# Estimates from a network trained on simulations for known or invented materials

Calculations on the silver–zinc anti-site defect pair in AgZn₂AlSe₄ (I4̄2m) (charge: 0) with ML-DFT (r2SCAN) yield an energy cost of swapping two nearby atoms of 0.36 eV.
With ML-DFT (r2SCAN), we obtain for the (1 1 1) surface plane of SiO₂ (Fdd2) a surface energy per unit area of 1.56 J/m^2.
Calculations on the (1 0 0) surface plane of ZrNbAl₂Zn₂Fe₁₂ (P1̄) with ML-DFT (r2SCAN) yield a surface energy per unit area of 2.14 J/m^2.
With ML-DFT (r2SCAN), we obtain for crystalline MoZrN2 on amorphous HfO2 with 7 O/nm² between them (remark: a learned potential made the glass; this method failed a lab check) an eWF of 4.84 eV.
Calculations on Ti₀.₄₅Al₀.₃₇Sc₀.₁₈O₁.₇₂₅ glass with ML-r2SCAN+rVV10 (remark: a learned potential made the glass) yield a Young modulus of 137 GPa.
With ML-r2SCAN+rVV10 with HSE06 band edges, we obtain for the La-terminated X1 oxyorthosilicate-type La₂SiO₅(010)–Al(111) interface a ΦBn of 1.71 eV.
With ML-r2SCAN+rVV10, we obtain for Fm-3m BaSe(100) on P-4m2 AlGaAs2(100) [zincblende (110)] (remark: this method failed a lab check) a work of separation W_sep of 0.43 J/m^2.
Calculations on LaMn₃Ge₂ (P3̄m1) with ML-DFT (r2SCAN) yield an estimated band gap Eg of 0.00 eV.
With ML-r2SCAN+rVV10, we obtain for amorphous Bi50Nb33Ta17 oxide (remark: a learned potential made the glass) a ΔE_form of -2.28 eV per atom.
With ML-HSE06 with spin–orbit coupling, we obtain for Zn0.3125Cd0.25Mg0.4375S/Zn0.625Cd0.375S on GaAs(001) (remark: this method failed a lab check) a conduction band offset of Zn₀.₆₂₅Cd₀.₃₇₅S with respect to Zn₀.₃₁₂₅Cd₀.₂₅Mg₀.₄₃₇₅S of -0.30 eV.
With ML-DFT (r2SCAN), we obtain for the (1 1 4) surface plane of ScP (I4mm) a workfunction of 4.31 eV.
With ML-r2SCAN+rVV10, we obtain for AcHBrCl (R3m) an effective mass of holes of 3.03 mₑ.
With ML-DFT (r2SCAN), we obtain for the (100) surface of CaFe4Ge2 (P42/mnm) a workfunction of 3.19 eV.
With ML-DFT (r2SCAN), we obtain for Ti4LaSi3 (P63/mmc) a K0 of 112 GPa.
Calculations on Ga on Ge's site in Ge2SeS (P21/m) with ML-DD-RSH-CAM (remark: further charges may be stable) yield a (+/0) level relative to the valence band maximum of 0.40 eV.
With ML-DFT (r2SCAN), we obtain for BaGeB₂Se₆ (P1) (for T = 300 K) an isotopically pure lattice thermal conductivity of 1.58 W/mK.